Estimates, from a fitted model

For each compound: ML-estimated bandgap [eV]; ML-estimated Debye temperature θ_D [K]
KPrTiO4, 3.9 452
K₁.₂Na₁.₈Sb, 1.1 237
BrS2, 2.5 152
CaMnOSe (space group Pnma), 2.6 289
LaCrN₀.₁₁O₂.₈₉, 2.7 518
BaSm2Tl4PdO7, 1.5 227
K2CeAs0.06P1.94O8, 2.5 366
Ga₀.₈₅Hg₀.₁Sb₀.₉Te₀.₁₅, 0.62 233
Cs₀.₈₅Rb₀.₁₅Br₃, 2.4 103
BrI₃Pb₃Se, 2.0 118
Ga₂HgO₄, 3.0 327
Ba2As0.6Sb1.4S5, 1.8 211
Cd₃Ge₂Na₂S₈, 2.9 225
Na₂S₄SiZn (space group Pmn2₁), 3.8 286
OSb, 2.0 255
In₀.₇₈Al₁.₂₂HgSe₄, 2.1 196
K2Sn0.75Ti0.25I6 (space group Fm-3m), 1.2 107
Ag₂CsS₄Ta, 2.6 141
CsGaHgS₂Se, 2.6 161
I₁₃Lu₃Sn, 2.4 110
Ge₄Rb₁₀Se₁₇Zn₄, 2.3 168
CrB2O3F2, 3.6 615
Ho2Te3, 1.0 193
Na₃Eu₀.₅Sc₀.₅C₃O₉, 3.4 408
WSe3O12, 3.7 255
BiO₆RbTi₂, 3.3 378
KTa3S2O12, 4.0 330
Re0.28W0.72O3, 1.9 360
HoNi₀.₀₈S₃Sc₀.₉₂, 1.7 323
GdAl₀.₄Fe₁.₆BiO₆, 2.3 377
La₂Li₃RbTe₅, 1.9 184
AlSe₂, 2.1 206